Surrogate-model predictions for materials that may not exist (not simulated directly):

ML-r2SCAN run on copper platinum chromium sulfide (CuPt3CrS5) [P-1], (0 1 0) face finished: surface energy σ = 0.82 J/m²
ML-r2SCAN with HSE06 band edges run on strontium tungsten molybdenum oxide (Sr2WMoO8) [I-4], S replacing O (S_O), in the growth that favours it most (remark: further charges may be stable) finished: midgap formation energy = 1.61 eV
ML-r2SCAN+rVV10 run on Rb2Cs6Te3I19 [P42/nmc] (remark: without LO-TO splitting) finished: highest phonon wavenumber at q = 0 (without LO–TO splitting) = 167 cm^-1
ML-r2SCAN+rVV10 run on amorphous Te94Pb6 oxynitride with 61% N (remark: a learned potential made the glass) finished: mass density ρ_m = 5.14 g cm⁻³